Estimates, from a fitted model

Columns: ML-estimated band gap [eV]; ML-estimated average volume per atom [Å³]; ML-estimated high-frequency dielectric constant; ML-estimated Debye temperature Θ_D [K]; ML-estimated bulk modulus [GPa]
Mg3SbAs, 0.8, 23.8, 10, 286, 46.4
RbTeCu2Se6, 1.3, 26.5, 9, 179, 25.4
GdMnTeO6, 1.9, 12.54, 4.1, 424, 137
Li0.92Na0.08MgP, 2.2, 18.46, 6.3, 543, 51
KP(SO4)2, 7.4, 14.04, 2.4, 322, 21.3
CoC1.98Ti0.02S2N2, 3.0, 16.96, 4.6, 257, 20.5
Ba0.1Pb0.9S, 0.9, 26.8, 14, 197, 48.1
Cs2AgScI6, 2.7, 41.0, 4.1, 116, 15.9
Zn8Ag2Ge2Se9S4, 2.2, 22.5, 6.3, 253, 56
EuTiCoO5, 2.4, 11.67, 5.2, 463, 162
BaCuBiSe3, 1.0, 27.2, 10, 189, 39.1
MgSc2Te4, 1.2, 30.0, 8, 209, 44.4
Si0.99V0.01O2, 5.3, 13.07, 2.3, 574, 39.6
Ba6Zr4In2O17, 4.6, 14.88, 4.3, 470, 146
CuGaS1.49Se0.51, 2.3, 19.48, 6.8, 323, 85
C10H11N0.99Ag0.01O2, 2.9, 9.48, 2.8, 278, 10.1
Cu2O0.6S0.4 [No. 224], 2.2, 14.04, 7.2, 172, 94
NiTiSe0.03S2.97, 0.20, 16.76, 15, 359, 63
CoCu2WSe5, 1.5, 22.3, 8, 201, 33.4
K0.96Tl0.04Cr5S8, 1.1, 18.26, 9, 350, 68
Cs2MgGe3O8, 5.3, 17.10, 2.7, 326, 54
Mg5Al3FO9, 7.2, 9.64, 2.8, 807, 164
Cs1.6Rb0.4NbAgSe4, 2.1, 34.4, 4.6, 132, 16.1
Cs2PdI4 [No. 123], 1.5, 50.0, 3.3, 92.5, 9.0
ZnS0.8O0.2, 3.1, 18.10, 5.0, 344, 86
Na2CuSiO4, 3.0, 12.36, 2.7, 458, 75
Na4N0.9P0.1Cl, 1.9, 20.4, 3.4, 347, 29.3
Sc4Ge3S8.4O3.6, 2.8, 19.77, 5.2, 334, 54
Na3Zn(AlS2)5, 4.0, 22.2, 4.0, 304, 32.3
Sm0.7Gd0.3Cu3S3, 1.6, 17.72, 9, 288, 81
Na3Mn4Cr3Ge8O26, 2.8, 12.18, 3.4, 452, 104
Yb(AsS2)2, 1.5, 23.2, 7.5, 218, 30.4